PbTiO3/La0.5Bi0.5Al0.25Sc0.75O3 on PrScO3(001) by an ML model of a dielectric-dependent hybrid + SOC (remark: this method failed a lab check) → valence band step from La0.5Bi0.5Al0.25Sc0.75O3 to PbTiO3 0.4 eV